Estimated by a model fitted to DFT

orthorhombic NiSi, silicon-vacancy-assisted migration of silicon-site scandium; ML-predicted r2SCAN meta-GGA; migration barrier 1.87 eV